Machine-learning estimates, not calculations

{"compound": "cubic Rb2S (111) covered by cubic LaPt2 (111)", "method": "surrogate r²SCAN+rVV10", "remark": "this method failed a lab check: work of separation", "work of separation [J m⁻²]": 1.03}
{"compound": "monoclinic Ba2TiO4 (010) covered by tetragonal MoSi2 (101)", "method": "surrogate r²SCAN+rVV10", "remark": "this method failed a lab check: work of separation", "work of separation [J m⁻²]": 1.06}
{"compound": "orthorhombic BaAu2P4 (001) covered by rhombohedral Ca2PI (10-14)", "method": "surrogate r²SCAN+rVV10", "work of separation [J m⁻²]": 0.95}
{"compound": "orthorhombic Nb3B4 (001) covered by hexagonal Hf (0001)", "method": "surrogate r²SCAN+rVV10", "work of separation [J m⁻²]": 4.32}
{"compound": "cubic InSb (110) covered by orthorhombic ScGe (010)", "method": "surrogate r²SCAN+rVV10", "remark": "this method failed a lab check: work of separation", "work of separation [J m⁻²]": 1}
{"compound": "orthorhombic WP2 (010) covered by tetragonal MoO2 (101)", "method": "surrogate r²SCAN+rVV10", "work of separation [J m⁻²]": 1.75}
{"compound": "orthorhombic BaPd (010) covered by hexagonal Ti3Al (10-10)", "method": "surrogate r²SCAN+rVV10", "work of separation [J m⁻²]": 1.87}
{"compound": "R-3c Ni3C(01-12) on R-3m PtTe(0001)", "method": "surrogate r²SCAN+rVV10", "work of separation [J m⁻²]": 2.2}
{"compound": "Pm-3m TaIr3(111) on Cmcm ZrSi(001)", "method": "surrogate r²SCAN+rVV10", "work of separation [J m⁻²]": 4.39}
{"compound": "I4/mcm TlSe(211) on I4/mmm Na2HgO2(001)", "method": "surrogate r²SCAN+rVV10", "work of separation [J m⁻²]": 0.34}
{"compound": "Im-3m K(111) on Fm-3m Co(100)", "method": "surrogate r²SCAN+rVV10", "work of separation [J m⁻²]": 1.11}
{"compound": "tetragonal AgInS2 (101) covered by cubic ThRh3 (110)", "method": "surrogate r²SCAN+rVV10", "remark": "this method failed a lab check: work of separation", "work of separation [J m⁻²]": 2.57}